formula & space group & theory & plasma frequency [eV] \\
\hline
CuHfPd14 & P4/mmm & ML-r²SCAN & 4.34 \\
FeIr2MgP2Ti2 & P-4m2 & ML-r²SCAN & 1.73 \\
La6Zr3O2 & I4/mmm & ML-r²SCAN & 2.98 \\
Ag2Au5Cu2Si5 & Cmmm & ML-r²SCAN & 4.69 \\